Estimates for ideal, clean interfaces

surrogate r2SCAN+rVV10 gives the Fm-3m BaF2(110)/Fm-3m CsF(100) interface a separation work of 0.5 J/m^2.
surrogate r2SCAN+rVV10 gives the Cmcm NbB(001)/Fm-3m MgO(100) interface (remark: this method failed a lab check: work of separation) a separation work of 1.5 J/m^2.
surrogate r2SCAN+rVV10 gives Al(001) on RuO2(110) (rutile structure) (remark: this method has passed no lab check, and failed one on pairs that react) an ideal work of separation (W_sep) of 3.8 J/m^2.
surrogate r2SCAN+rVV10 predicts that the P-6m2 LiPd(10-10)/R-3m NaLuS2(10-14) interface (remark: this method failed a lab check: work of separation) has a separation work of 1.3 J/m^2.
surrogate r2SCAN+rVV10 predicts that the Pm-3n Mo3Ga(111)/Fm-3m ZrO2(111) interface (remark: this method failed a lab check: work of separation) has a separation work of 2 J/m^2.
surrogate r2SCAN+rVV10 gives the P4_2/mnm FeF2(001)/I4/mmm Ca4As2O(001) interface a separation work of 2.2 J/m^2.
surrogate r2SCAN+rVV10 predicts that the Pm-3m YMg(110)/Fm-3m BaF2(110) interface (remark: this method failed a lab check: work of separation) has a separation work of 0.8 J/m^2.
surrogate r2SCAN+rVV10 gives the P6_3/mmc AuSn(0001)/P6_3/mcm Ti5Si3(0001) interface a separation work of 3.4 J/m^2.
surrogate r2SCAN+rVV10 predicts that Pnma TiSi(110) on I4/mmm ZrH2(101) has a separation work of 2.2 J/m^2.
surrogate r2SCAN+rVV10 gives the Sb(0001)/RuO2(110) interface (remark: this method has passed no lab check, and failed one on pairs that react) an ideal work of separation (W_sep) of 1 J/m^2.
surrogate r2SCAN+rVV10 gives the Cmcm CaTi2O4(001)/I4_1md TaP(103) interface a separation work of 1.6 J/m^2.
surrogate r2SCAN+rVV10 predicts that the P6/mmm SrAg5(0001)/R-3 NaBiO3(0001) interface (remark: this method failed a lab check: work of separation) has a separation work of 2.5 J/m^2.
surrogate r2SCAN+rVV10 gives P63/mmc MoSe2(0001) on Pnma BaCu2Se2(001) a separation work of 0.4 J/m^2.
surrogate r2SCAN+rVV10 gives the P6/mmm MgB2(10-11)/Fddd TiSi2(111) interface a separation work of 2 J/m^2.
surrogate r2SCAN+rVV10 gives the Pm-3m LaZn(110)/I4/m Nb21S8(110) interface a separation work of 3 J/m^2.
surrogate r2SCAN+rVV10 gives P6/mmm CoSn(10-10) on Pmc21 AlGaN2(010) [wurtzite (10-10)] (remark: this method failed a lab check: work of separation) a separation work of 1.9 J/m^2.